ML-HSE06 gives Hf2TiO6 (P321) an ion-clamped dielectric constant of 4.69. ML-r2SCAN+rVV10 gives amorphous 50.9SnO2-24.2In2O3-18.6CaO-6.2ZnO (mol%) (remark: a learned potential made the glass) a modulus of elasticity in tension of 109 GPa. ML-r2SCAN gives the (110) surface of SrEu4O5 (I4/m) a work function Φ of 2.32 eV. ML-r2SCAN gives a CrNb gate on a-ZrO2 (remark: a learned potential made the glass; this method failed a lab check) an effective metal work function of 3.91 eV.